Approximate values: calculated results with some random noise added.

With exchange and correlation described by approximate r²SCAN with HSE06 band edges, the n-type Schottky barrier for a TaAl₃ contact on GaN (0001̄) (remark: this method failed its lab check) is 1.58 eV.
The approximate DFT (r2SCAN) functional places the three-dimensional diffusion barrier (upper limit) for migration of the Zr interstitial in α-quartz silicon dioxide (q=+2, unpaired electrons: 2) at 1.60 eV.
For a system consisting of an Y-on-La substitution complexed with an Y-on-La substitution (YLa–YLa) in hexagonal lanthanum(III) oxide, the approximate DFT (r2SCAN) (0/-1) level relative to the valence band maximum is 4.1 eV.
The (+5/+3) level relative to the valence band maximum for a Mg-on-Hf substitution complexed with a N-on-O substitution (MgHf–NO) in ferroelectric orthorhombic hafnium dioxide (remark: the host may rearrange around Mg_Hf–N_O(+5); Mg_Hf–N_O(+5) may not be converged), according to approximate hybrid DFT (HSE06), is 1.04 eV.
